Wherever a method is named below, the value is a machine-learned estimate of what it would give, not a calculation or measurement. Some random noise has been added.

Note on a complex of a palladium-for-silicon substitution and an arsenic-for-silicon substitution in 4H-SiC (P6_3mc): pairing energy (neutral defects, energy cost of separating the pair) with ML-HSE is 3.2 eV.
Q: What is the ML-r2SCAN+rVV10 relaxed interfacial work of separation for In(101) in contact with Al2O3(0001) (corundum type) across an interface containing nitrogen at an areal density of 3.8 nm^-2 (remark: this method failed a lab check: a work of adhesion's change between two substrates)? A: 1.82 J/m^2.
If ML-HSE is used for chlorine at an interstitial site held at a vacancy decorated with one Bi on adjacent substitutional sites in Si (remark: all defects neutral), the resulting incremental interstitial binding energy is 3.19 eV.
Based on ML-r²SCAN, the interfacial segregation energy (energy at the preferred interface site, taking the semiconductor interior as zero) for the Au (fcc)/Ge(100) interface with substitutional antimony on the Ge site (remark: an idealized interface) is estimated at -1.2 eV.
The ML-r²SCAN result for the segregation energy (best interface site versus semiconductor bulk, negative values favour pile-up) of one carbon atom in place of a host Si atom at the interface of Y on Si(110) (remark: an idealized interface) is about -0.7 eV.
Entry for a defect pair of substitutional P on the Si site and substitutional Fe on the Ge site in zinc-blende Si0.5Ge0.5 (long-range-ordered alloy): ML-HSE E_b (neutral pair from neutral constituents, energy cost of separating the pair) = 1.94 eV.
In the case of B on W's site next to interstitial Pt in 2H-WSe2 (P63/mmc), the E_b for neutral pair from neutral constituents (positive means attraction) from ML-HSE is 3.2 eV.
Turning to La(111) on Hf-ended aluminium diboride-type HfB2(0001) with 3.9e14 atoms/cm² of phosphorus where the two meet (remark: not checked against measurements), the ML-r²SCAN relaxed interfacial work of separation amounts to 3.0 J/m^2.
For the binding energy (positive if they attract) (between neutral defects) for S on Se's site next to interstitial Pt in 2H-WSe2 (P63/mmc), the ML-HSE value is 0.6 eV.
For the interstitial detachment energy (cost of moving the added interstitial far from the cluster, all species neutral) for tungsten at an interstitial site trapped by a complex of one vacancy and three P on adjoining lattice sites in elemental silicon, the ML-HSE value is 2.3 eV.
For a system consisting of the Bi-Ti pair (Bi_{O}–Tiᵢ) in A-lanthanum sesquioxide, the ML-HSE binding energy (positive if they attract) (between neutral defects) is 3.4 eV.
For a system consisting of cobalt on the beryllium site paired with hafnium on the beryllium site in bromellite (BeO), the ML-HSE binding energy of the complex (neutral pair from neutral constituents, isolated defects minus complex) is 1.1 eV.
